However they are worded, all statements below give machine-learned estimates of the named method's results, not calculations or measurements. Some random noise has been added.

Using estimated HSE, we find that the pair binding strength (energy by which the neutral pair lies below its separate neutral constituents) for an empty Mo lattice site in 1L MoSe2 after capturing an adsorbed Cu atom is 3.64 eV.
The predicted binding energy (positive means attraction) for neutral pair from neutral constituents for a defect pair of a Co substitutional and a Zr substitutional (CoSi–ZrSi) in diamond cubic silicon, using estimated HSE, is 1.83 eV.
Estimated r²SCAN+rVV10 puts the relaxed work of separation for the Rh(001)/ZrO2(100) (polar orthorhombic hafnia type) interface after the addition of F impurities at 9.7e14 cm⁻² (remark: this method failed a lab check: a work of adhesion's change between two substrates) at 1.8 J/m2.
Here the E_bind (isolated defects minus complex) for neutral defects for a La–W defect pair (La_Ce–W_i) in ceria (CeO2) (Fm-3m) is given by estimated HSE as about 0.9 eV.
Q: What is the estimated HSE binding energy E$_{b}$ for neutral defects (> 0 is attractive) for a complex of Si substituting for O and N substituting for O in m-hafnium oxide? A: 1.4 eV.
Property: association energy for neutral defects (isolated defects minus complex); system: a pair made of a substitutional Al impurity at the Ge site and a W interstitial defect in zincblende SiGe (chemically ordered alloy); estimated HSE value: 1.5 eV.
In the case of the iron-beryllium pair (Feᵢ–Be_W) in 2H-WSe₂, the binding energy (positive if they attract) (between neutral defects) from estimated HSE is 3.17 eV.
Using estimated HSE, we find that the pair binding energy (energy released on pairing) for neutral defects for a complex of Co at a substitutional site and an interstitial Pd atom (Co_Ge–Pd_i) in germanium (Ge) is 2.1 eV.
The estimated r²SCAN+rVV10 value of the relaxed work of separation for an interface holding 2.9 atoms/nm² of H between Sb(0001) and B-terminated aluminium diboride-structured ScB2(11-21) (remark: this method has passed no lab check, and failed one on pairs that react) is 0.99 J/m2.
According to estimated HSE, the binding energy Eb for neutral defects (positive = bound) for a pair made of interstitial Pt and a Cr substitutional in germanium equals about 1.6 eV.
Result for Br on Te's site next to Se on Te's site in ZnTe (F-43m), estimated HSE level, E$_{b}$ (neutral pair from neutral constituents, positive = bound): about 0.40 eV.
For B occupying one Ge site in the interfacial region of TiNiGa/Ge(110) (remark: an idealized interface), we find the estimated r²SCAN segregation energy to be about -0.9 eV.
Estimated r²SCAN predicts the interface segregation energy (lowest-energy interface site minus semiconductor bulk site) for the Zn_Si substitutional defect at the boundary between SiGe(100) and a film of TiAl (L10) (remark: an idealized interface) to be -1.6 eV.
With the estimated HSE functional, the capture energy (drop in energy on adding one neutral interstitial to the neutral cluster) for the dopant-decorated vacancy SiV in germanium after capturing a single O interstitial works out to about 2.5 eV.
